Estimates, from a fitted model

For each compound: ML-estimated lattice parameter c [ångströms]; ML-estimated Young's modulus [GPa]; ML-estimated thermal conductivity [W/(cm K)]; ML-estimated Debye characteristic temperature [K]
Ba₃HoRhO₆ [R3̄c, no. 167] is 11.73, 140, 0.0132, 335
CsGdTe₂ [P6₃/mmc, no. 194] is 22.68, 40, 0.0105, 158
Re₀.₄Fe₀.₆ [P6₃/mmc, no. 194] is 10.09, 340, 0.193, 430
MnHgC₄Se₃.₉₂S₀.₀₈N₄ [I4̄, no. 82] is 7.03, 18, 0.0150, 153
ZrAsOs [P6̄2m, no. 189] is 3.673, 240, 0.070, 298
HoHSiFe [P4/nmm] is 7.07, 180, 0.0351, 409
Al₃FeTeO₉ [P6₃, no. 173] is 8.96, 280, 0.075, 699
Rb₂PdBr₂O₃ [P4/mbm, no. 127] is 7.18, 23, 0.0113, 166
Pd₂NI₄ [I4̄2m, no. 121] is 10.53, 19, 0.0149, 104
NaDySe₂ [R3̄m, no. 166] is 21.37, 64, 0.0268, 245
CaO6 [R-3m] is 10.30, 33, 0.0201, 304
YGa₆Pd [P4/mmm, no. 123] is 9.43, 80, 0.282, 274
TbAl₄IrP₂ [R3̄m, no. 166] is 27.65, 160, 0.158, 392
Cu₂Zn₀.₅Co₀.₅SnS₄ [I4̄, no. 82] is 11.02, 75, 0.0241, 295
Tl2HgSiSe4 [I-42m] is 7.12, 28, 0.00350, 131
RbBaBe₃F₉ [P6̄c2, no. 188] is 10.47, 51, 0.0150, 320
RbInTe₄ [P4/nbm, no. 125] is 8.81, 28, 0.0059, 149
LiLaTe2 [R-3m] is 19.45, 46, 0.0138, 192
Sr₂Mg₂Fe₂As₄O [I4/mmm, no. 139] is 13.58, 90, 0.0224, 271
Hf₂BaAgF₁₁ [I4₁/a, no. 88] is 16.04, 47, 0.0074, 236
BaCa2MgGe2O8 [P-3] is 7.91, 140, 0.0284, 464
zinc hexafluorosilicate [R3̄, no. 148] is 14.29, 74, 0.0415, 416
Cd2.96In0.04As2 [I41/acd] is 18.78, 52, 0.0139, 185
V₂O₂.₇₇N₀.₂₃ [R3̄c, no. 167] is 14.37, 210, 0.0435, 585